# Learned estimates of DFT results (not first-principles results)

We ran ML-DFT (r2SCAN) on the (101) BaLaAgSe3 surface in Pnma, #62 and found that its ionization potential is 5.17 eV. We ran ML-r2SCAN+rVV10 on the (610) Cs3TaS4 surface in Pnma, #62 and found that its ionization potential is 4.44 eV. We ran ML-r2SCAN+rVV10 on the (10-1) surface of Sc2TeSe5 in P21/m and found that its ionization potential is 5.32 eV. We ran ML-r2SCAN+rVV10 on the (01-11) Al3AsS3 surface in P3m1, #156 and found that its ionization potential is 6.10 eV. When the (01-18) surface of RaSrNBr in R-3m is calculated with ML-r2SCAN+rVV10, the ionization potential is 2.69 eV. When the (10-10) RbInSiO4 surface in P31c, #159 is calculated with ML-DFT (r2SCAN), the ionization potential is 5.26 eV. We ran ML-DFT (r2SCAN) on the (131) RbHf4Nb2N9 surface in Cmcm, #63 and found that its ionization potential is 4.44 eV. When the (110) surface of BGaN2 in Pmc21 is calculated with ML-DFT (r2SCAN), the ionization potential is 5.95 eV. We ran ML-DFT (r2SCAN) on the (131) Ba4LuSbO8 surface in Cmmm, #65 and found that its ionization potential is 3.84 eV. When the (11-20) CdGaAlAs2Se surface in P3m1, #156 is calculated with ML-DFT (r2SCAN), the ionization potential is 5.55 eV. We ran ML-DFT (r2SCAN) on the (0001) KZnSi2BAs2 surface in P6_3/mmc, #194 and found that its ionization potential is 1.32 eV. We ran ML-r2SCAN+rVV10 on the (100) Cd5Rh4Ga4S17 surface in I-4, #82 and found that its ionization potential is 5.62 eV.